{"compound": "β-(Al0.75In0.25)2O3/β-Al0.75In0.5Ga0.75O3, pseudomorphic on β-Ga2O3(010)", "method": "an ML model of a dielectric-dependent hybrid + spin-orbit coupling", "remark": "this method failed a lab check", "band offset VBM(first layer) − VBM(second layer) [eV]": -0.27}
{"compound": "β-Al1.5In0.25Ga0.25O3/β-(In0.25Ga0.75)2O3, pseudomorphic on β-Al0.75Ga1.25O3(001)", "method": "an ML model of a dielectric-dependent hybrid + spin-orbit coupling", "remark": "this method failed a lab check", "band offset VBM(first layer) − VBM(second layer) [eV]": -0.47}